Values estimated by a neural network for possibly hypothetical materials (not calculations)

[ML-r²SCAN] Ti5CuSn3 (P4/mmm), neutral Sn vacancy, Sn-rich: formation energy = 3.00 eV
[ML-r²SCAN] monoclinic Ti4CS (P2/m), neutral missing carbon atom (V(C)), C-rich: formation energy = 2.86 eV
[ML-r²SCAN] Hf2TaC3 (C2/m), neutral Ta vacancy, Ta-rich: formation energy = 6.44 eV
[ML-r²SCAN] tetragonal Cd2La4P2SO4 (P4/nmm), neutral missing oxygen atom (V(O)), O-rich: formation energy = 6.56 eV
[ML-r2SCAN+rVV10] tetragonal Ni4CoTiP3 (P4mm), neutral missing phosphorus atom (V(P)), P-rich: formation energy = 2.55 eV
[ML-r2SCAN+rVV10] orthorhombic CuLaS2 (Pnma), neutral missing sulfur atom (V(S)), S-rich: formation energy = 3.96 eV
[ML-r²SCAN] trigonal Ti3AlTe6 (P-31c), neutral missing tellurium atom (V(Te)), Te-rich: formation energy = 2.45 eV
[ML-r²SCAN] hexagonal RhNiBa2P2 (P-6m2), neutral missing barium atom (V(Ba)), Ba-rich: formation energy = 3.37 eV
[ML-r²SCAN] ErPtSb (F-43m), neutral Er vacancy, Er-rich: formation energy = 4.30 eV
[ML-r²SCAN] orthorhombic InCa3P3 (Pnma), neutral missing indium atom (V(In)), In-rich: formation energy = 3.17 eV
[ML-GGA-PBEsol] tetragonal Mo5Al3Nb13C15 (I4/mmm), neutral missing carbon atom (V(C)), C-rich: formation energy = 0.17 eV
[ML-r2SCAN+rVV10] rhombohedral InBi3S6 (R-3), neutral missing indium atom (V(In)), In-rich: formation energy = 4.06 eV
[ML-r²SCAN] monoclinic Cd2P2O7 (cadmium pyrophosphate) (C2/m), neutral missing cadmium atom (V(Cd)), Cd-rich: formation energy = 6.90 eV
[ML-r²SCAN] spinel Sn2GeN4, neutral missing nitrogen atom (V(N)), N-rich: formation energy = 1.33 eV
[ML-r²SCAN] RhS (Fm-3m), neutral Rh vacancy, Rh-rich: formation energy = 0.09 eV
[ML-r2SCAN+rVV10] Zn2SSe (P-4m2), neutral Se vacancy, Se-rich: formation energy = 3.97 eV
[ML-r²SCAN] Zn2WO5 (C2221), neutral O vacancy, O-rich: formation energy = 4.36 eV
[ML-r²SCAN] rhombohedral Sc4Ba3O9 (R-3m), neutral missing barium atom (V(Ba)), Ba-rich: formation energy = 8.18 eV
[ML-r²SCAN] orthorhombic ScMnZnS4 (Imma), neutral missing sulfur atom (V(S)), S-rich: formation energy = 1.51 eV
[ML-r²SCAN] tetragonal Ni4Nd8O17 (I41/amd), neutral missing oxygen atom (V(O)), O-rich: formation energy = 1.99 eV
[ML-r²SCAN] cubic Al2NiTi3Te (Fd-3m), neutral missing tellurium atom (V(Te)), Te-rich: formation energy = 3.45 eV
[ML-r2SCAN+rVV10] triclinic BiPS4 (bismuth thiophosphate) (P-1), neutral missing bismuth atom (V(Bi)), Bi-rich: formation energy = 3.19 eV
[ML-r²SCAN] rhombohedral K2ZrSc2O6 (R-3m), neutral missing oxygen atom (V(O)), O-rich: formation energy = 6.98 eV
[ML-r²SCAN] tetragonal MnCs3H5 (I4/mcm), neutral missing cesium atom (V(Cs)), Cs-rich: formation energy = 2.21 eV
[ML-r²SCAN] monoclinic V2Cu5TaO12 (C2), neutral missing oxygen atom (Va(O)), O-rich: formation energy = 2.43 eV
[ML-r²SCAN] monoclinic Pt2Ba6As (C2/m), neutral missing barium atom (V(Ba)), Ba-rich: formation energy = 1.75 eV
[ML-r2SCAN+rVV10] tetragonal TaRb3K4Cl2O9 (I4/mmm), neutral missing chlorine atom (V(Cl)), Cl-rich: formation energy = 3.75 eV
[ML-r2SCAN+rVV10] monoclinic Ag2CS3 (Cc), neutral missing silver atom (V(Ag)), Ag-rich: formation energy = 0.53 eV
[ML-GGA-PBEsol] monoclinic Ag2Ba4O7 (P21/c), neutral missing oxygen atom (V(O)), O-rich: formation energy = 1.33 eV
[ML-r²SCAN] cubic GaRuCoCr (F-43m), neutral missing cobalt atom (V(Co)), Co-rich: formation energy = 1.15 eV
[ML-r²SCAN] monoclinic ScAgSrSe3 (C2/m), neutral missing selenium atom (V(Se)), Se-rich: formation energy = 2.18 eV
[ML-r²SCAN] orthorhombic TiGaO4 (Cmmm), neutral missing oxygen atom (V(O)), O-rich: formation energy = -0.06 eV